Surrogate-model predictions

{"formula": "hexagonal La2O3", "case": "one C atom in place of a host O atom and a single Sr atom replacing La on neighbouring sites", "xc": "ML-estimated HSE06", "remark": "shallow levels aren't counted", "thermodynamic charge transition level (-1/-2) from the valence band [eV]": 3.35}
{"formula": "beta-Si3N4", "sg": "P63/m", "case": "Ca_Si-O_N complex", "xc": "ML-estimated HSE06", "complex binding energy for total charge +1 [eV]": 1.64}
{"formula": "wurtzite GaN", "case": "H_i-Ni_i pair", "xc": "ML-HSE06", "binding energy (positive if they attract) (between neutral defects) [eV]": 0.7}
{"formula": "silicon", "case": "K interstitial and an extra Fe atom between lattice sites on neighbouring sites", "xc": "ML-estimated HSE06", "remark": "shallow levels aren't counted", "+2/+1 level relative to the VBM [eV]": 0.35}
{"formula": "4H-SiC", "case": "nearest-neighbor pair of a N atom at an interstitial site and Ga in place of one Si atom", "xc": "ML-HSE06", "remark": "shallow levels aren't counted", "+1/0 charge-state transition energy above the VBM [eV]": 0.53}
{"formula": "α-Al2O3", "case": "Se at a site normally held by O with the La-on-Al substitution as its nearest neighbour", "xc": "ML-predicted HSE06", "association energy for La_Al(0) + Se_O(+2) → La_Al–Se_O(+2) [eV]": 1.27}
{"formula": "zinc-blende BAs", "case": "one Mg atom in place of a host B atom as a nearest neighbour of Ni on the B sublattice", "xc": "estimated HSE06", "Fermi-level-dependent binding energy at mid-gap [eV]": -0.05}
{"formula": "wurtzite AlN", "case": "extra N atom between lattice sites next to C at a site normally held by N", "xc": "ML-HSE06", "remark": "shallow levels aren't counted", "transition level below conduction band (+4/+3) [eV]": 5.42}
{"formula": "alpha-CaF2", "case": "Na on the Ca sublattice directly beside Cu on the Ca sublattice", "xc": "estimated HSE06", "binding energy (positive if they attract) (between neutral defects) [eV]": 1.04}
{"formula": "zinc-blende GaP", "sg": "F-43m", "case": "La at a site normally held by Ga in the first coordination shell of the O_P substitutional defect", "xc": "ML-estimated HSE06", "remark": "shallow levels aren't counted", "transition level above valence band (0/-1) [eV]": 1.37}
{"formula": "bixbyite In2O3", "sg": "Ia-3", "case": "zirconium at an indium site next to an indium interstitial", "xc": "estimated HSE06", "remark": "shallow levels aren't counted", "transition level above valence band (+2/0) [eV]": 2.58}
{"formula": "In0.5Ga0.5As, with In and Ga in alternate (001) planes (the real alloy is mostly random)", "case": "N_As-Cu_i complex", "xc": "ML-estimated HSE06", "energy gain upon N_As(0) + Cu_i(+1) → N_As–Cu_i(+1) [eV]": 0.12}
{"formula": "BeO", "sg": "P63mc", "case": "interstitial W diffusion, wurtzite, charge +2", "xc": "estimated HSE06", "migration barrier [eV]": 2.14}
{"formula": "HfO2", "sg": "Pca21", "case": "I on O's site next to W on Hf's site", "xc": "ML-HSE06", "charge-conserving binding energy for I_O(+1) + W_Hf(-2) → I_O–W_Hf(-1) [eV]": 1.65}
{"formula": "bixbyite Y2O3", "case": "N_O-Zn_Y pair", "xc": "ML-estimated HSE06", "energy gain upon N_O(+4) + Zn_Y(0) → N_O–Zn_Y(+4) [eV]": 2.21}
{"formula": "CoSi2", "case": "vacancy-assisted S on Si sites (with V_Si), fluorite-type", "xc": "ML-r2SCAN", "migration barrier [eV]": 2.07}
{"formula": "alpha-quartz SiO2", "sg": "P3221", "case": "Ba on Si's site next to interstitial O", "xc": "surrogate HSE06", "remark": "shallow levels aren't counted", "transition level above valence band (+1/0) [eV]": 1.4}
{"formula": "monoclinic Ga2O3", "case": "As_O-Ge_Ga complex", "xc": "estimated HSE06", "energy lowering upon pairing, As_O(0) + Ge_Ga(+1) → As_O–Ge_Ga(+1) [eV]": 0.18}
{"formula": "LaAlO3", "sg": "R-3c", "case": "mobile interstitial Hf in the +4 charge state, rhombohedral", "xc": "ML-estimated r2SCAN", "migration barrier [eV]": 3.28}
{"formula": "tungstenite (WS2)", "sg": "P63/mmc", "case": "Cr_i defect directly beside substitutional Re on the W site", "xc": "estimated HSE06", "binding energy when E_F lies at the conduction band's bottom [eV]": 0.64}
{"formula": "zinc-blende CdTe", "case": "Br occupying one Te site in the first coordination shell of Cl at a site normally held by Te", "xc": "estimated HSE06", "charge-conserving binding energy for Br_Te(+1) + Cl_Te(+1) + 2 e⁻ → Br_Te–Cl_Te(0) [eV]": 0.1}
{"formula": "HfZrO4", "sg": "Pc", "case": "single Cd atom replacing Zr as a nearest neighbour of substitutional Al on the Hf site, an ordered alloy", "xc": "ML-estimated HSE06", "remark": "shallow levels aren't counted", "+1/0 level relative to the VBM [eV]": 0.57}
{"formula": "Ge", "sg": "Fd-3m", "case": "Ta_Ge with a neighbouring V_Ge with charge -2, diamond-cubic", "xc": "ML-predicted r2SCAN", "rate-limiting migration barrier [eV]": 1.46}
{"formula": "cuprite (Cu2O)", "case": "nearest-neighbor pair of a missing Cu atom and P in place of one Cu atom", "xc": "ML-estimated HSE06", "remark": "shallow levels aren't counted", "E(+1/0) − E_VBM [eV]": 1.19}